Machine-learning estimates, not calculations

formula	theory	remark	work of separation [J/m²]
Sb (0001)/rutile-type RuO$_{2}$ (100)	estimated r2SCAN+rVV10	this method has passed no lab check, and failed one on pairs that react	0.7
cubic HfW$_{2}$ (100)/cubic LaPb$_{3}$ (100) stack	estimated r2SCAN+rVV10	-	2.81